# Values estimated by a neural network (not calculations)

Task: estimate the ML-r2SCAN+rVV10 with HSE06 band edges result for P42/nmc ZrO2(101) on C2/m Ga2O3(100).
Answer: ΔEv (ZrO2 relative to Ga2O3) -0.25 eV

Q: What does ML-r²SCAN give for amorphous ZrO2 covered by Ta3Pt (remark: a learned potential made the glass)?
A: The unrelaxed work of adhesion is 3.63 J/m2.

Q: What does ML-r2SCAN+rVV10 give for Na2P4SeBrO8 (P21/c)?
A: The effective mass of electrons is 4.0 m_0.

Task: estimate the ML-r²SCAN result for an isolated Ag solute atom in body-centered tetragonal In.
Answer: heat of solution ΔH_sol from the pure element 0.30 eV

Q: What does ML-r2SCAN with HSE06 band edges give for TiGa3 on Ge(110) (remark: this method failed a lab check)?
A: The Schottky barrier Φn is 0.53 eV.

Task: estimate the ML-r2SCAN+rVV10 with HSE06 band edges result for CaZrO3(010) (Pnma)/As2Se3(010) (P21/c).
Answer: ΔEv (CaZrO3 relative to As2Se3) -1.46 eV

Q: What does ML-HSE06 + spin-orbit coupling give for In0.3125Ga0.6875As/Al0.4375Ga0.5625As0.9375Sb0.0625 on InP(001) (remark: this method failed a lab check)?
A: The ΔEc (Al0.4375Ga0.5625As0.9375Sb0.0625 relative to In0.3125Ga0.6875As) is 0.59 eV.

Task: estimate the ML model of the study of adsorption in HSE06+D4 (starting from r2SCAN's structures) result for the Fe2CoPt (1 1 1) surface (Pmmn).
Answer: HSE06-D4 adsorption energy of CH3 0.20 eV

Task: estimate the ML-r2SCAN+rVV10 result for the NiGe64 (01-12) surface (R-3m).
Answer: surface energy σ 1.20 J/m2

Task: estimate the ML-r²SCAN result for an isolated Zr solute atom in W.
Answer: heat of solution ΔH_sol from the pure element 0.12 eV

Q: What does ML-r2SCAN+D3 give for amorphous Ge28Si5Ga35S32 (remark: a learned potential made the glass)?
A: The estimated electronic gap not counting tail states is 1.66 eV.

Task: estimate the ML-r2SCAN+rVV10 result for RbSrYbSnBr7 (Cmc21).
Answer: bulk modulus B 18.8 GPa

Task: estimate the ML-r2SCAN+rVV10 result for the (0001) surface of Cs2ZnCl4 (P-31m) (from the bulk band edges).
Answer: ionization potential 6.57 eV

Q: What does ML-r²SCAN give for crystalline NbN on amorphous HfSiO4 with 7 O/nm² between them (remark: a learned potential made the glass; this method failed a lab check)?
A: The effective work function is 5.69 eV.

Q: What does ML-r2SCAN with HSE06's shift give for amorphous Ga36In28Zn26W10 oxide (remark: a learned potential made the glass; this method failed a lab check)?
A: The estimated Tauc bandgap Eg is 3.19 eV.

Q: What does ML-HSE06 give for Hf2N2Se (P-3m1)?
A: The ΔHf is -1.79 eV/atom.

Task: estimate the ML-r²SCAN result for YScOs6 (P42/mcm).
Answer: electron-phonon resistivity at 300 K 64 uOhm cm

Task: estimate the ML-HSE06 + spin-orbit coupling result for the InAlP (In fraction 0.6875)/InAlAs (In fraction 0.5) heterojunction grown on GaSb(110) (remark: this method failed a lab check).
Answer: ΔEc (In0.5Al0.5As relative to In0.6875Al0.3125P) -0.08 eV

Q: What does ML-r²SCAN give for amorphous Ti43Al32Nb25 oxide (remark: a learned potential made the glass)?
A: The dielectric constant κ (static) is 20.1.

Q: What does ML-r2SCAN with HSE06 band edges give for the ScGa3/AlGaSb2(001) interface (remark: this method failed a lab check)?
A: The Schottky barrier Φn is 0.31 eV.

Task: estimate the ML-HSE06 result for BaFe2SeS3 (I-4).
Answer: high-frequency dielectric constant ε∞ 6.45

Q: What does ML-r2SCAN+rVV10 give for a neutral Te monovacancy in LiSr4AsTe3 (Pmmn) (Te-rich)?
A: The defect formation energy is 4.60 eV.

Task: estimate the ML-HSE06 result for Y3InS6 (R3).
Answer: estimated VBM–CBM gap 2.85 eV

Task: estimate the ML-r2SCAN+rVV10 result for amorphous Nb39In33Mg28 oxide (remark: a learned potential made the glass).
Answer: mass density (ρ) 5.20 g/cc